Surrogate-model predictions

compound	method	remark	work per unit area to separate the interface into two free surfaces [J/m²]
hexagonal MoTe2 (0001)/SrCaSi (001) interface	ML-r²SCAN+rVV10	-	0.68
P6/mmm ZrB2(0001) on I4/mcm Ta2Si(101)	ML-r²SCAN+rVV10	-	5.14
CuAu3 (111)/Fe (110) interface	ML-r²SCAN+rVV10	-	3.57
NbB2 (11-20)/InPO4 (011) interface	ML-r²SCAN+rVV10	this method failed a lab check: work of separation	1.47
Cmcm CaAg(010) on I41/amd Sn(110)	ML-r²SCAN+rVV10	-	1.63
CdF2 (111)/Rb2Te (111) interface	ML-r²SCAN+rVV10	-	0.26
hexagonal NbN (10-12)/Cu2ZnSnSe4 (100) interface	ML-r²SCAN+rVV10	this method failed a lab check: work of separation	2.48
Fm-3m CoSi2(110) on R-3m PtCoO2(01-12)	ML-r²SCAN+rVV10	-	2.79
V6Si5 (110)/ScNi2 (111) interface	ML-r²SCAN+rVV10	-	4.24
tetragonal YSi2 (001)/Fe4N (111) interface	ML-r²SCAN+rVV10	-	3.66
Cmcm Zr3AlN(001) on Fm-3m Ba2MgWO6(100)	ML-r²SCAN+rVV10	this method failed a lab check: work of separation	2.6
CaTi2O4 (001)/Pb (111) interface	ML-r²SCAN+rVV10	-	1.06
Cmcm SrSn(001) on Pnma TiB(210)	ML-r²SCAN+rVV10	-	1.65
Fm-3m PtSn2(111) on P63/mmc Be(0001)	ML-r²SCAN+rVV10	-	1.3
Ibam Ti6Ge5(010) on R-3m Y2C(0001)	ML-r²SCAN+rVV10	-	2.72
Th (110)/Cu2O (110) interface	ML-r²SCAN+rVV10	this method failed a lab check: work of separation	3.63
WP2 (010)/BaPd (010) interface	ML-r²SCAN+rVV10	-	1.48
Cu2O (111)/Li2PdO2 (011) interface	ML-r²SCAN+rVV10	-	1.16
Cu3VS4 (110)/CuInS2 (110) interface	ML-r²SCAN+rVV10	-	0.79
TaGe2 (10-10)/Ba2OTe (001) interface	ML-r²SCAN+rVV10	this method failed a lab check: work of separation	1.05
P6/mmm FeSn(20-21) on P-6m2 MoP(10-11)	ML-r²SCAN+rVV10	-	2.66
Pnnm CrB4(100) on P-3m1 AgScSe2(10-10)	ML-r²SCAN+rVV10	this method failed a lab check: work of separation	2.35
Ag (100)/Nb3Pt (110) interface	ML-r²SCAN+rVV10	-	2.91
InGaZnO4 (11-20)/Sm2O2Te (103) interface	ML-r²SCAN+rVV10	-	1.36